Neural-network predictions for materials that may not exist (not calculations).

| crystal | space group | theory | birefringence at a wavelength of 589 nm |
|---|---|---|---|
| triclinic Mo6MgCaS8 | P-1, triclinic | ML-r2SCAN+rVV10 shifted to the HSE06 gap | 0.3 |
| monoclinic Au3K3Br8 | C2/c, monoclinic | ML-r2SCAN+rVV10 shifted to the HSE06 gap | 0.8 |
| monoclinic CdKBr2F | P21/m, monoclinic | ML-r2SCAN+rVV10 shifted to the HSE06 gap | 0.08 |
| orthorhombic Ag5BS4 | Pmmn, orthorhombic | ML-r2SCAN shifted to the HSE06 gap | 0.19 |